Surrogate-model predictions

According to ML-estimated r²SCAN+rVV10, the Mg(0001)/antifluorite-structured Na2O(110) interface (remark: this method failed a lab check: a work of adhesion's change between two substrates) has a work of interfacial separation per unit area of 1.02 J/m^2.
According to ML-estimated r²SCAN+rVV10, tetragonal Ta2B(101) grown on cubic VN(100) has an interface separation energy of 3.99 J/m^2.
At the ML-estimated r²SCAN+rVV10 level, hexagonal Al5C3N(0001) grown on orthorhombic BaPdS2(110) shows an interface separation energy of 0.66 J/m^2.
At the ML-estimated r²SCAN+rVV10 level, tetragonal Fe2B(001) grown on rhombohedral PtTe(0001) shows an interface separation energy of 1.95 J/m^2.
At the ML-estimated r²SCAN+rVV10 level, monoclinic Pd7Se2(100) grown on AlB2-type ThNi2(0001) shows an interface separation energy of 3.55 J/m^2.
According to ML-estimated r²SCAN+rVV10, body-centered cubic Mo(110) grown on tetragonal MoO2(101) has an interface separation energy of 3.34 J/m^2.
At the ML-estimated r²SCAN+rVV10 level, Im-3m Ta(110) on P213 ZrOS(110) (remark: this method failed a lab check: work of separation) shows an interface separation energy of 2.64 J/m^2.
According to ML-estimated r²SCAN+rVV10, the Pb(001)/wurtzite-structured GaN(11−20) interface (remark: this method failed its lab check) has a work of interfacial separation per unit area of 0.78 J/m^2.
At the ML-estimated r²SCAN+rVV10 level, cubic ScS(100) grown on orthorhombic Pd7Se4(010) shows an interface separation energy of 2.04 J/m^2.
At the ML-estimated r²SCAN+rVV10 level, R-3m KNdTe2(10-14) on F-43m BP(110) shows an interface separation energy of 0.78 J/m^2.
At the ML-estimated r²SCAN+rVV10 level, cubic La2O3(110) grown on cubic Rb2S(110) shows an interface separation energy of 0.84 J/m^2.
At the ML-estimated r²SCAN+rVV10 level, cubic ScPd3(111) grown on tetragonal InBi(001) shows an interface separation energy of 1.77 J/m^2.
At the ML-estimated r²SCAN+rVV10 level, full-Heusler Co2MnAl(100) grown on cubic SrZrO3(110) (remark: this method failed a lab check: work of separation) shows an interface separation energy of 1.73 J/m^2.
At the ML-estimated r²SCAN+rVV10 level, I4/mmm La2BiO2(101) on I41/amd YSi2(103) shows an interface separation energy of 1.1 J/m^2.
According to ML-estimated r²SCAN+rVV10, orthorhombic Ti6Ge5(010) grown on face-centered cubic Pt(110) has an interface separation energy of 5.03 J/m^2.
According to ML-estimated r²SCAN+rVV10, orthorhombic Ru4Si3(001) grown on tetragonal Cr5B3(001) has an interface separation energy of 5.29 J/m^2.